{"formula": "LiNa3O5Te", "sg": "P-1, no. 2", "xc": "ML-DFT-r2SCAN", "hole effective mass m_p* [m_e]": 12.0}
{"formula": "Cs3Er3F18K4Rb2", "sg": "C2/m, no. 12", "xc": "ML-DFT-r2SCAN", "hole effective mass m_p* [m_e]": 23.7}
{"formula": "CuGa5Se8", "sg": "C2, no. 5", "xc": "ML-r2SCAN+rVV10", "hole effective mass m_p* [m_e]": 0.94}
{"formula": "K4NbO12Ta3", "sg": "R-3m, no. 166", "xc": "ML-DFT-r2SCAN", "hole effective mass m_p* [m_e]": 2.64}
{"formula": "CaFr2O4Zr", "sg": "Pmn2_1, no. 31", "xc": "ML-DFT-r2SCAN", "hole effective mass m_p* [m_e]": 3.9}
{"formula": "InO6RuW", "sg": "P-31c, no. 163", "xc": "ML-r2SCAN+U", "hole effective mass m_p* [m_e]": 4.7}
{"formula": "K2Na4P6O18·6H2O", "sg": "P-1", "xc": "ML-DFT-r2SCAN", "hole effective mass m_p* [m_e]": 27.6}
{"formula": "BaPuS3Tl", "sg": "Cmcm, no. 63", "xc": "ML-DFT-r2SCAN", "hole effective mass m_p* [m_e]": 3.5}
{"formula": "CsInO5Ra2", "sg": "Immm, no. 71", "xc": "ML-DFT-r2SCAN", "hole effective mass m_p* [m_e]": 2.96}
{"formula": "Hf2N4OSTi2", "sg": "P-1, no. 2", "xc": "ML-DFT-r2SCAN", "hole effective mass m_p* [m_e]": 0.69}
{"formula": "MgTb2O4", "sg": "Pnma", "xc": "ML-r2SCAN+rVV10", "hole effective mass m_p* [m_e]": 2.58}
{"formula": "Sr4PdSe3", "sg": "Pm-3m", "xc": "ML-r2SCAN+rVV10", "hole effective mass m_p* [m_e]": 0.49}